# Values estimated by a neural network for known or invented materials

With ML-r2SCAN+D3, we obtain for a-Te0.58Se0.22As0.1Ga0.1 (remark: a learned potential made the glass) an estimated band gap Eg excluding band-tail states of 1.00 eV.

With ML-r2SCAN+rVV10 with HSE06 band edges, we obtain for CsS(011)/CsCl(110) a valence band offset of CsS with respect to CsCl of 2.63 eV.

With ML-r²SCAN, we obtain for Cu2TiO5 (space group P21/m) a formation enthalpy of -1.51 eV atom⁻¹.

Calculations on CoSi4Ag3Te16Au8 (space group P4) with ML-r2SCAN+rVV10 yield a plasma frequency of 1.39 eV.

Calculations on the Hf-Mg-Pt compound Hf2MgPt3 (space group P4/mmm, tetragonal) with ML-r²SCAN yield a formation enthalpy of -1.02 eV atom⁻¹.

Calculations on a (0001)-oriented surface of zirconium tantalum silicide (Zr3Ta2Si3) (space group P63/mcm, hexagonal) with ML-r2SCAN+rVV10 yield a vacuum work function of 3.67 eV.

Calculations on Mn3Zn2Ga (space group P6/mmm) with ML-r2SCAN+rVV10 yield a formation enthalpy of -0.11 eV atom⁻¹.

With an ML model of the study of a defect (r2SCAN, against HSE06's band edges), we obtain for Sb_O in silver aluminum oxide (AgAlO2) (space group R-3m, rhombohedral) (remark: further charges may be stable) an energy of formation of the defect with the Fermi energy at the gap centre, in the growth limit that favours it of 8.06 eV.